According to ML-DFT-r2SCAN, InY4Si3 (Pmm2, #25) has a bulk modulus of 83 GPa.

At the ML-DFT-r2SCAN level, PrCu2Al3 (P6/mmm) shows a bulk modulus of 103 GPa.

At the ML-r²SCAN+U+rVV10 level, CoTl2NpYF12 (P1, #1) shows a bulk modulus of 35 GPa.

At the ML-DFT-r2SCAN level, Co2Cr2BaS6 (P6_3, #173) shows a bulk modulus of 48 GPa.

According to ML-r²SCAN+U+rVV10, BiGdTe3 (P2_1/m, #11) has a bulk modulus of 30 GPa.

At the ML-r²SCAN+rVV10 level, MnSc6Mg2SrSe14 (P-1, #2) shows a bulk modulus of 47 GPa.

According to ML-DFT-r2SCAN, Zr10Hf2CaSb6N10 (R-3m, #166) has a bulk modulus of 84 GPa.

According to ML-DFT-r2SCAN, AlScCa2Se5 (P3, #143) has a bulk modulus of 42 GPa.

At the ML-r²SCAN+rVV10 level, AgAl6Sc2Ho9 (Imm2, #44) shows a bulk modulus of 66 GPa.

At the ML-DFT-r2SCAN level, PtCoV2 (P4/mmm, #123) shows a bulk modulus of 214 GPa.

According to ML-r²SCAN+rVV10, Ta2Mg2O7 (C2/m, #12) has a bulk modulus of 106 GPa.

At the ML-DFT-r2SCAN level, AlRu4Ge (Pmc2_1, #26) shows a bulk modulus of 252 GPa.

At the ML-DFT-r2SCAN level, GaPt2Zr2Sb (I-42d, #122) shows a bulk modulus of 146 GPa.

According to ML-DFT-r2SCAN, CaTi3Si7 (I4mm) has a bulk modulus of 114 GPa.

At the ML-r²SCAN+rVV10 level, TcAsSe (P2_1/c, #14) shows a bulk modulus of 146 GPa.

At the ML-DFT-r2SCAN level, Mo4W3Ta (Pmmm, #47) shows a bulk modulus of 285 GPa.

According to ML-DFT-r2SCAN, Bi3GdO6 (P-4, #81) has a bulk modulus of 46 GPa.

According to ML-DFT-r2SCAN, AlGaRh4Mn2 (P4/mmm, #123) has a bulk modulus of 204 GPa.

At the ML-DFT-r2SCAN level, PbMg2O4 (P42/mbc) shows a bulk modulus of 134 GPa.

At the ML-DFT-r2SCAN level, Fe2PCl3 (Cmc2_1, #36) shows a bulk modulus of 13 GPa.

According to ML-DFT-r2SCAN, Pt2TiZr3N (Fd-3m, #227) has a bulk modulus of 195 GPa.

According to ML-r²SCAN+U, NbAlO4 (Cmmm, #65) has a bulk modulus of 230 GPa.

According to ML-DFT-r2SCAN, Hf9Cu6GeRh12 (C2/m, #12) has a bulk modulus of 193 GPa.

According to ML-DFT-r2SCAN, TmCrS3 (P6322) has a bulk modulus of 82 GPa.